A fitted model's guesses for real and hypothetical materials.

[ML-r2SCAN+U] Rb2YPuO6 in No. 225: hole DOS effective mass = 11 m₀
[ML-r2SCAN meta-GGA] V2Te2O9 in Cc: maximum e31,f of a clamped film = 0.9 C/m²
[ML-r2SCAN+rVV10] Ca8CdAs3Te4 in R-3m: imaginary part of the dielectric function at 633 nm = 2
[ML-r2SCAN with spin–orbit coupling] Ba3SnI2 in Pm: k-linear conduction-band spin-splitting coefficient = 0.227 eV Å